1. P63/mmc Nb2AlC(0001) on R-3 CaSnO3(0001): ML-r2SCAN+rVV10 (remark: this method failed a lab check) work of separation 1.51 J/m²
2. amorphous As2Se66Te32: ML-r2SCAN with HSE06's shift (remark: a learned potential made the glass; this method failed a lab check) predicted optical band gap (Tauc) 0.87 eV
3. Y5As4Se (Immm): ML-r2SCAN meta-GGA free-carrier plasma frequency 3.36 eV
4. NaCaP (Pnma, No. 62), (210)-oriented surface: ML-r2SCAN meta-GGA ionization potential (IP) 3.90 eV
5. Na₂AgZn₂TaO₆ (C2/m, No. 12), (110)-oriented surface: ML-r2SCAN meta-GGA ionization potential (IP) 4.69 eV
6. germanium(001)–TiCu₂Al interface: ML-r2SCAN with HSE06 band edges (remark: this method failed a lab check) n-type SBH 0.37 eV
7. CsVSeS2 (P-1): ML-r2SCAN+rVV10 B_0 18.1 GPa
8. interface between Zr₃V and a-HfO₂: ML-r2SCAN meta-GGA (remark: a learned potential made the glass) rigid work of separation 3.84 J/m²
9. amorphous B0.8Ti0.2O1.37N0.15 on Ge: ML-r2SCAN with hybrid band edges (remark: a learned potential made the glass; this method failed a lab check) electron injection barrier 2.55 eV
10. W/Ge-doped ZnO glass (19 cation % W and 4 cation % Ge): ML-r2SCAN+rVV10 (remark: a learned potential made the glass) Young's modulus 72 GPa
11. diamond(001)–Ti₂Ga₃ interface: ML-r2SCAN with HSE06 band edges (remark: this method failed a lab check) n-type SBH 3.82 eV
12. Sr-terminated orthorhombic perovskite-structured strontium zirconate (101)–copper(001) interface: ML-r2SCAN+rVV10 with HSE06 band edges n-type SBH 1.77 eV